According to ML-r²SCAN, Ga<sub>5</sub>SSb<sub>3</sub>Te<sub>2</sub> (Pmm2) (at 300 K) has a lattice contribution to thermal conductivity in the isotopically pure limit of 6.4 W m⁻¹ K⁻¹.

According to ML-r2SCAN with HSE06's shift, glassy Hf<sub>0.56</sub>Al<sub>0.26</sub>Si<sub>0.18</sub>O<sub>0.75</sub>N<sub>0.75</sub> (remark: a learned potential made the glass; this method failed a lab check) has an estimated Tauc band gap of 3.68 eV.

According to ML-r2SCAN+rVV10, glassy SiO<sub>2</sub>–SrO–B<sub>2</sub>O<sub>3</sub> (70.5 mol% SiO<sub>2</sub>, 24.2 mol% SrO, 5.3 mol% B<sub>2</sub>O<sub>3</sub>) (remark: a learned potential made the glass) has a ΔE<sub>form</sub> of -3.03 eV per atom.

At the ML-r2SCAN, averaged at 300 K, over all directions level, AlAs<sub>4</sub>Mg<sub>11</sub>N<sub>7</sub> (P4/mbm) shows a mean hole effective mass m<sub>h</sub>* of 0.65 m0.

At the ML-r2SCAN+rVV10, quasi-harmonic to first order level, Nb<sub>3</sub>O<sub>2</sub>Se<sub>4</sub> (C2/m) shows an average linear CTE at 300 K (r2SCAN) of 12.2 ppm/°C.

At the ML-HSE06+SOC level, a Ga<sub>0.125</sub>In<sub>0.875</sub>As/AlP heterostructure (substrate: InP(001)) (remark: this method failed a lab check) shows a band offset CBM(AlP) − CBM(In<sub>0.875</sub>Ga<sub>0.125</sub>As) of 0.42 eV.

At the ML-r2SCAN with HSE06's shift level, glassy Bi<sub>7</sub>Mg<sub>5</sub>As<sub>11</sub>Se<sub>77</sub> (at.%) (remark: a learned potential made the glass; this method failed a lab check) shows an estimated Tauc band gap of 1.44 eV.

At the ML-r²SCAN level, O<sub>7</sub>Rb<sub>2</sub>Si<sub>2</sub>Zr (R-3c) shows an electron effective mass of 1.13 m0.

At the ML-r²SCAN level, Be/amorphous SiO<sub>2</sub> (remark: a learned potential made the glass; this method failed a lab check) shows an effective metal work function of 3.82 eV.

According to ML-r²SCAN, AgLiO<sub>4</sub>Sr<sub>2</sub> (P2<sub>1</sub>) (remark: without LO-TO splitting) has a maximum zone-center phonon frequency (no LO-TO splitting) of 607 cm-1.

According to ML-r²SCAN, the (001) facet of LaRbTe<sub>3</sub>Zn (C2/m) has an E<sub>surf</sub> of 0.19 J m⁻².

According to ML-r2SCAN+U and HSE06, FeNb<sub>6</sub>O<sub>24</sub>Ti<sub>4</sub> (P-1) has a high-frequency dielectric constant of 5.22.

According to ML-r2SCAN+rVV10 with HSE06 band edges, the point defect In<sub>Cd</sub> in ordered Hg<sub>0.25</sub>Cd<sub>0.75</sub>Te (P-43m) (remark: further charges may be stable) has a (+1/0) defect level above the top of the valence band of 1.11 eV.

According to ML-PBEsol+SOC, Mg<sub>5</sub>TiZn<sub>6</sub> (Cmmm) has an electron-phonon resistivity at 300 K of 22.7 μΩ cm.

According to ML-DD-RSH-CAM, interstitial Te in La2TeO6 (P1) (remark: further charges may be stable) has a (+1/0) defect level above the top of the valence band of 4.04 eV.

According to ML-HSE, Ba<sub>2</sub>F<sub>8</sub>W (C2/m) has an estimated band-gap energy of 2.35 eV.

At the ML model of a dielectric-dependent hybrid+SOC level, a K<sub>0.5</sub>Ag<sub>0.5</sub>Ta<sub>0.75</sub>Nb<sub>0.25</sub>O<sub>3</sub>/KTaO<sub>3</sub> heterostructure (substrate: GdScO<sub>3</sub>(001)) (remark: this method failed a lab check) shows a band offset VBM(K<sub>0.5</sub>Ag<sub>0.5</sub>Ta<sub>0.75</sub>Nb<sub>0.25</sub>O<sub>3</sub>) − VBM(KTaO<sub>3</sub>) of 0.38 eV.

At the ML-r²SCAN level, copper(II) tantalate (CuTa<sub>2</sub>O<sub>6</sub>) (Imm2) shows an electron effective mass of 5.8 m0.

According to ML-r2SCAN+U, Ba<sub>7</sub>Ca<sub>8</sub>F<sub>32</sub>Pb (P2) has an E<sub>f</sub> of -3.92 eV per atom.

According to ML-r2SCAN+rVV10, tetragonal BaZrN<sub>2</sub>(001) with a hexagonal AlN(10-10) overlayer (remark: this method failed a lab check) has an interface separation energy of 1.63 J m⁻².

At the ML-r2SCAN with hybrid band edges level, amorphous Zr<sub>0.9</sub>P<sub>0.1</sub>O<sub>2.05</sub> deposited on 1L MoS<sub>2</sub> (remark: a learned potential made the glass; this method failed a lab check) shows a conduction band discontinuity (Zr<sub>0.9</sub>P<sub>0.1</sub>O<sub>2.05</sub> relative to MoS<sub>2</sub>) of 1.89 eV.

According to ML-r2SCAN+U, the (011) facet of BaFe<sub>2</sub>HoO<sub>5</sub> (Pmma) (from the bulk band edges) (remark: 4f levels left out) has an ionization potential of 3.37 eV.

According to ML-HSE, CrSbO5 (C2/c) has a high-frequency dielectric constant of 4.08.

At the ML-HSE level, LuAl3O6 (Cc) shows an estimated band-gap energy of 6.31 eV.